Estimated by a model fitted to DFT

{"formula": "hexagonal hafnium (0001) on cubic aluminum phosphide (110)", "xc": "ML-r2SCAN+rVV10", "remark": "this method failed a lab check: work of separation", "W_sep [J/m^2]": 2.59}
{"formula": "orthorhombic Ir2Si (010) on cubic ZrMo2 (100)", "xc": "ML-r2SCAN+rVV10", "W_sep [J/m^2]": 4.74}
{"formula": "WC-type zirconium monotelluride (10-11) on PuBr3-type dysprosium chloride (021)", "xc": "ML-r2SCAN+rVV10", "remark": "this method failed a lab check: work of separation", "W_sep [J/m^2]": 0.99}
{"formula": "foordite tin niobate (001) on trigonal SrMg2Bi2 (10-11)", "xc": "ML-r2SCAN+rVV10", "W_sep [J/m^2]": 1.17}
{"formula": "tetragonal pentaniobium trisilicide (100) on cubic hafnium dodecaboride (100)", "xc": "ML-r2SCAN+rVV10", "W_sep [J/m^2]": 4.96}
{"formula": "rutile-type ruthenium dioxide (101) on orthorhombic niobium monoboride (010)", "xc": "ML-r2SCAN+rVV10", "W_sep [J/m^2]": 4.62}
{"formula": "δ-TaNi3 (010) on cubic hafnium carbide (100)", "xc": "ML-r2SCAN+rVV10", "W_sep [J/m^2]": 3.56}
{"formula": "R-3c LaCuO3(10-14) on Pm-3m PrHg(110)", "xc": "ML-r2SCAN+rVV10", "W_sep [J/m^2]": 4.51}
{"formula": "P-62m Pd2Si(0001) on P63/mmc CrSb(0001)", "xc": "ML-r2SCAN+rVV10", "W_sep [J/m^2]": 2.44}
{"formula": "Fe2P-type palladium silicide (0001) on B1 lanthanum bismuthide (100)", "xc": "ML-r2SCAN+rVV10", "W_sep [J/m^2]": 1.73}
{"formula": "γ-Ni (111) on tetragonal Ba3TiS5 (001)", "xc": "ML-r2SCAN+rVV10", "remark": "this method failed a lab check: work of separation", "W_sep [J/m^2]": 1.25}
{"formula": "Al3Sc (111) bonded to iridium oxide (101)", "xc": "ML-r2SCAN+rVV10", "remark": "this method has passed no lab check, and failed one on pairs that react", "W_sep [J/m^2]": 4.79}
{"formula": "Pd(001) on BeAl2O4(101) (olivine structure)", "xc": "ML-r2SCAN+rVV10", "remark": "this method failed a lab check: a work of adhesion's change between two substrates", "W_sep [J/m^2]": 1.52}
{"formula": "cubic ZrRu (110) on hexagonal molybdenum disulfide (0001)", "xc": "ML-r2SCAN+rVV10", "remark": "this method failed a lab check: work of separation", "W_sep [J/m^2]": 1.59}
{"formula": "cubic hafnium nitride (100) on orthorhombic yttrium monosilicide (010)", "xc": "ML-r2SCAN+rVV10", "W_sep [J/m^2]": 1.34}
{"formula": "Fd-3m LaPt2(110) on Fm-3m TaC(100)", "xc": "ML-r2SCAN+rVV10", "W_sep [J/m^2]": 2.46}
{"formula": "P63mc MoN(10-11) on Fm-3m Pt(110)", "xc": "ML-r2SCAN+rVV10", "W_sep [J/m^2]": 4.07}
{"formula": "cubic gallium antimonide (110) on rhombohedral RbTmO2 (10-14)", "xc": "ML-r2SCAN+rVV10", "W_sep [J/m^2]": 0.45}
{"formula": "orthorhombic Ta5B6 (010) on cubic zinc sulfide (110)", "xc": "ML-r2SCAN+rVV10", "remark": "this method failed a lab check: work of separation", "W_sep [J/m^2]": 1.24}
{"formula": "cubic praseodymium dihydride (111) on cubic rubidium telluride (111)", "xc": "ML-r2SCAN+rVV10", "remark": "this method failed a lab check: work of separation", "W_sep [J/m^2]": 0.24}
{"formula": "Pm-3m Ti3InN(110) on R-3m Sr2NBr(10-14)", "xc": "ML-r2SCAN+rVV10", "remark": "this method failed a lab check: work of separation", "W_sep [J/m^2]": 1.93}
{"formula": "R-3m RbPrSe2(0001) on P-3m1 SrZn2As2(0001)", "xc": "ML-r2SCAN+rVV10", "W_sep [J/m^2]": 0.48}
{"formula": "rhombohedral PdCoO2 (01-12) on tetragonal copper gallium sulfide (110)", "xc": "ML-r2SCAN+rVV10", "remark": "this method failed a lab check: work of separation", "W_sep [J/m^2]": 0.87}
{"formula": "P-6m2 NbN(10-11) on R-3m RbLaSe2(0001)", "xc": "ML-r2SCAN+rVV10", "remark": "this method failed a lab check: work of separation", "W_sep [J/m^2]": 0.29}